Surrogate-model predictions for possibly hypothetical materials (not simulated directly)

When a Nb₃Tc electrode on amorphous HfO₂ is calculated with ML-r²SCAN (remark: a learned potential made the glass), the unrelaxed Wad is 3.03 J/m2.
We ran ML-r2SCAN+rVV10 on P6/mmm NbAu2(11-20) on Ia-3 Pr2O3(100) (remark: this method failed a lab check) and found that its work of separation is 1.63 J/m2.
We ran ML-r²SCAN on the (331) Mo₆Hf₇ surface in Fm-3m and found that its electron work function is 3.84 eV.
When the 1L-α-In₂Se₃ (octahedral In down)/Td-MoTe₂ interface is calculated with ML-r2SCAN+rVV10 with HSE06 band edges (remark: this method failed a lab check), the Schottky barrier to the conduction band is -0.18 eV.